GaNSnSr2 [P21/m], substitutional silicon impurity at the gallium site, under the most favorable growth conditions for the defect | ML-r2SCAN with HSE06 band edges (remark: further charges may be stable) | formation energy for E_F in the middle of the band gap: 1.34 eV
PdPtS2 [Pmna], substitutional cobalt impurity at the palladium site | an ML model of the study of a defect (r2SCAN, against HSE06's band edges) (remark: further charges may be stable) | formation energy of the defect with the Fermi level at mid-gap, under growth conditions that favour it: 0.31 eV
Al7BN8 [Cm], interstitial silicon | an ML model of the study of a defect (r2SCAN, against HSE06's band edges) (remark: further charges may be stable) | formation energy of the defect with the Fermi level at mid-gap, under growth conditions that favour it: 3.19 eV
Ca2Ga2S5 [P-3m1], substitutional astatine impurity at the sulfur site, under the most favorable growth conditions for the defect | ML-r2SCAN+rVV10 with HSE06 band edges (remark: further charges may be stable) | formation energy for E_F in the middle of the band gap: 0.77 eV
MgS3Te [Pnma], sulfur-on-magnesium antisite defect, under the most favorable growth conditions for the defect | ML-r2SCAN+rVV10 with HSE06 band edges (remark: further charges may be stable) | formation energy for E_F in the middle of the band gap: 1.18 eV
AlO9V3 [C2/c], substitutional hafnium impurity at the vanadium site, under the most favorable growth conditions for the defect | ML-r2SCAN with HSE06 band edges (remark: further charges may be stable) | formation energy for E_F in the middle of the band gap: 2.66 eV
Mg2O4Si [Pnma], substitutional nitrogen impurity at the oxygen site | an ML model of the study of a defect (r2SCAN, against HSE06's band edges) (remark: further charges may be stable) | formation energy of the defect with the Fermi level at mid-gap, under growth conditions that favour it: 2.12 eV
InTe3Tl2 [C2/m], substitutional bromine impurity at the tellurium site, under the most favorable growth conditions for the defect | ML-r2SCAN+rVV10 with HSE06 band edges (remark: further charges may be stable) | formation energy for E_F in the middle of the band gap: 0.30 eV
MgO4W [C2/m], interstitial hydrogen | an ML model of the study of a defect (r2SCAN, against HSE06's band edges) (remark: further charges may be stable) | formation energy of the defect with the Fermi level at mid-gap, under growth conditions that favour it: 0.56 eV
AlN [P63mc], substitutional silicon impurity at the aluminum site, under the most favorable growth conditions for the defect | ML-r2SCAN with HSE06 band edges (remark: further charges may be stable) | formation energy for E_F in the middle of the band gap: -0.46 eV
CuLiMg2Te3 [Cmcm], substitutional antimony impurity at the tellurium site, under the most favorable growth conditions for the defect | ML-r2SCAN+rVV10 with HSE06 band edges (remark: further charges may be stable) | formation energy for E_F in the middle of the band gap: 1.02 eV
Ca3In2O12Si3 garnet, substitutional lanthanum impurity at the calcium site, under the most favorable growth conditions for the defect | ML-r2SCAN with HSE06 band edges (remark: further charges may be stable) | formation energy for E_F in the middle of the band gap: -0.44 eV
Cd3Cu6Ge2S12Sn [I-42m], substitutional gallium impurity at the tin site, under the most favorable growth conditions for the defect | ML-r2SCAN+rVV10 with HSE06 band edges (remark: further charges may be stable) | formation energy for E_F in the middle of the band gap: 0.14 eV
AlCrO3 [P-31m], aluminum monovacancy, under the most favorable growth conditions for the defect | ML-r2SCAN with HSE06 band edges (remark: further charges may be stable) | formation energy for E_F in the middle of the band gap: 2.14 eV
IrSb2 [P21/c], substitutional selenium impurity at the antimony site, under the most favorable growth conditions for the defect | ML-r2SCAN with HSE06 band edges (remark: further charges may be stable) | formation energy for E_F in the middle of the band gap: 0.50 eV
chalcopyrite AgInTe2, substitutional palladium impurity at the silver site, under the most favorable growth conditions for the defect | ML-r2SCAN+rVV10 with HSE06 band edges (remark: further charges may be stable) | formation energy for E_F in the middle of the band gap: 0.93 eV
Hf3SnO8 [P-1], O vacancy | an ML model of the study of a defect (r2SCAN, against HSE06's band edges) (remark: further charges may be stable) | formation energy of the defect with the Fermi level at mid-gap, under growth conditions that favour it: 1.42 eV
HfNa2SSe2 [C2/m], substitutional tellurium impurity at the sulfur site, under the most favorable growth conditions for the defect | ML-r2SCAN with HSE06 band edges (remark: further charges may be stable) | formation energy for E_F in the middle of the band gap: 0.37 eV
N5Si3Y [P212121], substitutional zirconium impurity at the yttrium site, under the most favorable growth conditions for the defect | ML-r2SCAN with HSE06 band edges (remark: further charges may be stable) | formation energy for E_F in the middle of the band gap: 1.51 eV
Hf2MgO5 [Cmcm], substitutional nitrogen impurity at the oxygen site, under the most favorable growth conditions for the defect | ML-r2SCAN with HSE06 band edges (remark: further charges may be stable) | formation energy for E_F in the middle of the band gap: 1.14 eV
ordered Cd0.75Zn0.25Te [I-42m], substitutional nitrogen impurity at the tellurium site, under the most favorable growth conditions for the defect | ML-r2SCAN+rVV10 with HSE06 band edges (remark: further charges may be stable) | formation energy for E_F in the middle of the band gap: 2.53 eV
GeO2 [I41/amd], germanium monovacancy, under the most favorable growth conditions for the defect | ML-r2SCAN with HSE06 band edges (remark: further charges may be stable) | formation energy for E_F in the middle of the band gap: 7.84 eV
Ag2BaF2SrTe2 [P4mm], substitutional chromium impurity at the silver site, under the most favorable growth conditions for the defect | ML-r2SCAN with HSE06 band edges (remark: further charges may be stable) | formation energy for E_F in the middle of the band gap: 1.31 eV
CdCu2S2Se2Sn [Fmm2], substitutional manganese impurity at the cadmium site, under the most favorable growth conditions for the defect | ML-r2SCAN with HSE06 band edges (remark: further charges may be stable) | formation energy for E_F in the middle of the band gap: 0.03 eV
As2CaMn2 [P-3m1], manganese-on-arsenic antisite defect, under the most favorable growth conditions for the defect | ML-r2SCAN with HSE06 band edges (remark: further charges may be stable) | formation energy for E_F in the middle of the band gap: 2.26 eV
AgMgGaSe3 [Cm], Sc on Mg's site, in the growth that favours it most | ML-r2SCAN+rVV10 with HSE06 band edges (remark: further charges may be stable) | formation energy for E_F in the middle of the band gap: 1.00 eV
Ca4SnTe5 [P21/m], Te vacancy, in the growth that favours it most | ML-r2SCAN+rVV10 with HSE06 band edges (remark: further charges may be stable) | formation energy for E_F in the middle of the band gap: 2.64 eV
N3Sr2Ta [C2/c], interstitial hydrogen, under the most favorable growth conditions for the defect | ML-r2SCAN with HSE06 band edges (remark: further charges may be stable) | formation energy for E_F in the middle of the band gap: 0.73 eV
argyrodite (Ag8GeS6), substitutional antimony impurity at the germanium site, under the most favorable growth conditions for the defect | ML-r2SCAN with HSE06 band edges (remark: further charges may be stable) | formation energy for E_F in the middle of the band gap: 0.48 eV
BaLaNpO6 [P4122], lanthanum-on-neptunium antisite defect, under the most favorable growth conditions for the defect | ML-r2SCAN with HSE06 band edges (remark: further charges may be stable) | formation energy for E_F in the middle of the band gap: 2.99 eV
ErRbSe3Zn [Cmcm], substitutional copper impurity at the zinc site | an ML model of the study of a defect (r2SCAN+rVV10, against HSE06's band edges, with one trapped carrier's self-interaction removed) (remark: further charges may be stable) | formation energy of the defect with the Fermi level at mid-gap, under growth conditions that favour it: -0.28 eV